Surrogate-model predictions:

We ran ML-r2SCAN meta-GGA on a-Al-K-O (cation ratio Al:K = 59:41) (remark: a learned potential made the glass) and found that its zero-frequency dielectric constant is 7.6.